{"compound": "SrTiO₃ (110) [Pm3̄m]/AgAlS₂ (110) [I4̄2d] heterostructure", "method": "ML-r2SCAN+rVV10 with HSE06 band edges", "hole barrier from SrTiO₃ into AgAlS₂ [eV]": -1.89}
{"compound": "HgCdTe₂ (100) [P4̄m2] [zincblende (110)]/DyNiSb (100) [F4̄3m] heterostructure", "method": "ML-r2SCAN+rVV10 with HSE06 band edges", "remark": "4f levels left out", "hole barrier from HgCdTe₂ into DyNiSb [eV]": -0.71}
{"compound": "AlInAs₂ (100) [P4̄m2] [zincblende (110)]/Sb₂S₃ (100) [Pnma] heterostructure", "method": "ML-r2SCAN+rVV10 with HSE06 band edges", "hole barrier from AlInAs₂ into Sb₂S₃ [eV]": 0.87}
{"compound": "GeTe (112̄0) [R3m]/KH (110) [Fm3̄m] heterostructure, lattice match 3", "method": "ML-r2SCAN+rVV10 with HSE06 band edges", "hole barrier from GeTe into KH [eV]": 2.42}
{"compound": "Fm-3m CaTe(100) on I4/mcm SrS2(001)", "method": "ML-r2SCAN+rVV10 with HSE06 band edges", "hole barrier from CaTe into SrS₂ [eV]": 1.10}
{"compound": "PbBi₂S₄ (001) [Pnma]/TlInSe₂ (100) [I4/mcm] heterostructure", "method": "ML-r2SCAN+rVV10 with HSE06 band edges", "hole barrier from PbBi₂S₄ into TlInSe₂ [eV]": -0.55}
{"compound": "MgI₂ (0001) [P3̄m1]/PbSe (100) [Fm3̄m] heterostructure", "method": "ML-r2SCAN+rVV10 with HSE06 band edges", "hole barrier from MgI₂ into PbSe [eV]": -2.37}
{"compound": "ZnGa₂O₄ (111) [Fd3̄m]/SnS₂ (0001) [P3̄m1] heterostructure", "method": "ML-r2SCAN+rVV10 with HSE06 band edges", "hole barrier from ZnGa₂O₄ into SnS₂ [eV]": 0.90}
{"compound": "NdOBr (001) [P4/nmm]/KCuO₂ (110) [Cmcm] heterostructure, lattice match 3", "method": "ML-r2SCAN+rVV10 with HSE06 band edges", "remark": "4f levels left out", "hole barrier from NdOBr into KCuO₂ [eV]": -2.23}
{"compound": "F-43m GaAs(111)B on Fm-3m HoN(100)", "method": "ML-r2SCAN+rVV10 with HSE06 band edges", "remark": "4f levels left out", "hole barrier from GaAs into HoN [eV]": 0.68}
{"compound": "ZnSe (110) [F4̄3m]/FeP₂ (101) [Pnnm] heterostructure", "method": "ML-r2SCAN+rVV10 with HSE06 band edges", "hole barrier from ZnSe into FeP₂ [eV]": -0.58}
{"compound": "NaF (100) [Fm3̄m]/AgScSe₂ (0001) [P3̄m1] heterostructure", "method": "ML-r2SCAN+rVV10 with HSE06 band edges", "hole barrier from NaF into AgScSe₂ [eV]": -4.87}
{"compound": "YF₃ (010) [Pnma]/CaCd₂Sb₂ (0001) [P3̄m1] heterostructure", "method": "ML-r2SCAN+rVV10 with HSE06 band edges", "hole barrier from YF₃ into CaCd₂Sb₂ [eV]": -6.99}
{"compound": "PtAs₂ (100) [Pa3̄]/TiNiSn (100) [F4̄3m] heterostructure", "method": "ML-r2SCAN+rVV10 with HSE06 band edges", "hole barrier from PtAs₂ into TiNiSn [eV]": 0.23}
{"compound": "Cu₂CdGeTe₄ (110) [I4̄2m]/CuGaS₂ (110) [I4̄2d] heterostructure", "method": "ML-r2SCAN+rVV10 with HSE06 band edges", "hole barrier from Cu₂CdGeTe₄ into CuGaS₂ [eV]": 0.59}
{"compound": "Cmc21 Ca3Ti2O7(110) on P-4m2 AlInP2(112) [zincblende (110)]", "method": "ML-r2SCAN+rVV10 with HSE06 band edges", "hole barrier from Ca₃Ti₂O₇ into AlInP₂ [eV]": -3.04}
{"compound": "ZnO (101̄0) [P6₃mc]/BaS (100) [Fm3̄m] heterostructure, lattice match 2", "method": "ML-r2SCAN+rVV10 with HSE06 band edges", "hole barrier from ZnO into BaS [eV]": -0.73}
{"compound": "B₆O (0001) [R3̄m]/Cu₂ZnGeS₄ (001) [I4̄2m] heterostructure", "method": "ML-r2SCAN+rVV10 with HSE06 band edges", "hole barrier from B₆O into Cu₂ZnGeS₄ [eV]": -1.64}
{"compound": "CaMg₂Sb₂ (0001) [P3̄m1]/BN (0001) [P6₃/mmc] heterostructure", "method": "ML-r2SCAN+rVV10 with HSE06 band edges", "hole barrier from CaMg₂Sb₂ into BN [eV]": 3.55}
{"compound": "KBr (110) [Fm3̄m]/AlAs (110) [F4̄3m] heterostructure", "method": "ML-r2SCAN+rVV10 with HSE06 band edges", "hole barrier from KBr into AlAs [eV]": -2.72}
{"compound": "SrCN₂ (011̄2) [R3̄m]/ZnAl₂O₄ (110) [Fd3̄m] heterostructure", "method": "ML-r2SCAN+rVV10 with HSE06 band edges", "hole barrier from SrCN₂ into ZnAl₂O₄ [eV]": 1.59}
{"compound": "SrNiF₆ (112̄0) [R3̄m]/BP (110) [F4̄3m] heterostructure", "method": "ML-r2SCAN+rVV10 with HSE06 band edges", "hole barrier from SrNiF₆ into BP [eV]": -2.79}
{"compound": "Si₃N₄ (101̄0) [P31c]/ZnGeP₂ (110) [I4̄2d] heterostructure", "method": "ML-r2SCAN+rVV10 with HSE06 band edges", "hole barrier from Si₃N₄ into ZnGeP₂ [eV]": -1.39}
{"compound": "CsF (100) [Fm3̄m]/CaCrO₄ (100) [I4₁/amd] heterostructure", "method": "ML-r2SCAN+rVV10 with HSE06 band edges", "hole barrier from CsF into CaCrO₄ [eV]": 0.26}